Surrogate-model predictions

cubic TaC (100)/hexagonal SrPd5 (10-10) was studied in estimated r²SCAN+rVV10, where its work of separation equals 2.64 J m-2.
Within estimated r²SCAN+rVV10, cubic HfMo2 (111)/rhombohedral Bi2Te3 (0001) (remark: this method failed a lab check: work of separation) is found to have a work of separation of 2.22 J m-2.
tetragonal Nb4O5 (100)/cubic Ca (100) was studied in estimated r²SCAN+rVV10, where its work of separation equals 2.71 J m-2.
Within estimated r²SCAN+rVV10, cubic Au (110)/cubic Al (111) is found to have a work of separation of 2.63 J m-2.